Ga on Be's site in MgBe2Se3 (space group Fdd2) (in the growth that favours it most) was studied in ML-r2SCAN with HSE06 band edges (remark: further charges may be stable), where its formation energy with Fermi level in mid gap equals 0.38 eV.

H in an interstitial position in ScPO₄ (space group I4₁/amd) was studied in an ML model of the study of a defect (r2SCAN, against HSE06's band edges) (remark: further charges may be stable), where its defect's formation energy in mid-gap, under the growth that favours it equals 1.67 eV.

Within ML-r2SCAN with HSE06 band edges, N on Se's site in CdBa2Se3 (space group Fmmm) (in the growth that favours it most) (remark: further charges may be stable) is found to have a formation energy with Fermi level in mid gap of 3.41 eV.

Gd vacancy in Nd2GdCoTe6 (space group P-3) (in the growth that favours it most) was studied in ML-r2SCAN+rVV10 with HSE06 band edges (remark: further charges may be stable), where its formation energy with Fermi level in mid gap equals 1.27 eV.

Within ML-r2SCAN with HSE06 band edges, interstitial V in RhSbSe3 (space group Pnma) (in the growth that favours it most) (remark: further charges may be stable) is found to have a formation energy with Fermi level in mid gap of 1.76 eV.

Interstitial Li in Li3TaTe4 (space group P-43m) (in the growth that favours it most) was studied in ML-r2SCAN+rVV10 with HSE06 band edges (remark: further charges may be stable), where its formation energy with Fermi level in mid gap equals 0.40 eV.

Within an ML model of the study of a defect (r2SCAN, against HSE06's band edges), F in an interstitial position in Cd₂OTe (space group I4̄2d) (remark: further charges may be stable) is found to have a defect's formation energy in mid-gap, under the growth that favours it of 0.53 eV.

A Tl-on-Y antisite in K₂TlY₂ScS₆ (space group C2/m) (under the most favorable growth conditions for the defect) was studied in ML-r2SCAN with HSE06 band edges (remark: further charges may be stable), where its formation energy with Fermi level in mid gap equals 0.34 eV.

H in an interstitial position in As₂TeCa₂ (space group P2₁/c) (under the most favorable growth conditions for the defect) was studied in ML-r2SCAN+rVV10 with HSE06 band edges (remark: further charges may be stable), where its formation energy with Fermi level in mid gap equals 1.53 eV.

Within ML-r2SCAN with HSE06 band edges, a vacant Se site in Ca₂PdSe (space group R3̄m) (under the most favorable growth conditions for the defect) (remark: further charges may be stable) is found to have a formation energy with Fermi level in mid gap of 0.94 eV.

Within ML-r2SCAN with HSE06 band edges, Al at the Ge position in Ge₃O₃N₂ (space group Cm) (under the most favorable growth conditions for the defect) (remark: further charges may be stable) is found to have a formation energy with Fermi level in mid gap of 1.06 eV.

Interstitial H in PbPtI6 (space group C2/c) was studied in an ML model of the study of a defect (r2SCAN+rVV10, against HSE06's band edges) (remark: further charges may be stable), where its defect's formation energy in mid-gap, under the growth that favours it equals 1.34 eV.

Within ML-r2SCAN with HSE06 band edges, Cl at the S position in Sc₂SeS₂ (space group Immm) (under the most favorable growth conditions for the defect) (remark: further charges may be stable) is found to have a formation energy with Fermi level in mid gap of -0.26 eV.

Within an ML model of the study of a defect (r2SCAN+rVV10, against HSE06's band edges), C at the As position in MgSnAsP (space group I2₁2₁2₁) (remark: further charges may be stable) is found to have a defect's formation energy in mid-gap, under the growth that favours it of 2.79 eV.

H in an interstitial position in Li₂EuSiS₄ (space group I4̄2m) (under the most favorable growth conditions for the defect) was studied in ML-r2SCAN with HSE06 band edges (remark: further charges may be stable), where its formation energy with Fermi level in mid gap equals 1.81 eV.

Within ML-r2SCAN+rVV10 with HSE06 band edges, a Mg-on-Ag antisite in Sr₃Mg₄GaAgTe₉ (space group Cm) (under the most favorable growth conditions for the defect) (remark: further charges may be stable) is found to have a formation energy with Fermi level in mid gap of 0.08 eV.

Ni in an interstitial position in Cu₂In₂SeS₃ (space group C2) was studied in an ML model of the study of a defect (r2SCAN, against HSE06's band edges) (remark: further charges may be stable), where its defect's formation energy in mid-gap, under the growth that favours it equals 1.52 eV.

Interstitial O in MgO (under the most favorable growth conditions for the defect) was studied in ML-r2SCAN with HSE06 band edges (remark: further charges may be stable), where its formation energy with Fermi level in mid gap equals 3.86 eV.

Al on Si's site in Ba2Si5N8 (space group Pmn21) (in the growth that favours it most) was studied in ML-r2SCAN with HSE06 band edges (remark: further charges may be stable), where its formation energy with Fermi level in mid gap equals 0.21 eV.

Within ML-r2SCAN with HSE06 band edges, a Sm-on-N antisite in SmTiO₂N (space group P2₁) (under the most favorable growth conditions for the defect) (remark: further charges may be stable) is found to have a formation energy with Fermi level in mid gap of 3.85 eV.

Within ML-r2SCAN with HSE06 band edges, Li at the Sr position in SrCO₃ (space group Pnma) (under the most favorable growth conditions for the defect) (remark: further charges may be stable) is found to have a formation energy with Fermi level in mid gap of 0.24 eV.

A vacant O site in ScAlO₃ (space group Cmcm) (under the most favorable growth conditions for the defect) was studied in ML-r2SCAN with HSE06 band edges (remark: further charges may be stable), where its formation energy with Fermi level in mid gap equals -0.34 eV.

Within ML-r2SCAN with HSE06 band edges, N at the O position in Mg₃ZnO₄ (space group Cm) (under the most favorable growth conditions for the defect) (remark: further charges may be stable) is found to have a formation energy with Fermi level in mid gap of 2.97 eV.

Within ML-r2SCAN with HSE06 band edges, interstitial Zn in CaSiP3 (space group Pnma) (in the growth that favours it most) (remark: further charges may be stable) is found to have a formation energy with Fermi level in mid gap of 2.00 eV.